According to ML-r²SCAN, VFeAu2 (P4/mmm) has a plasma frequency of 4.1 eV.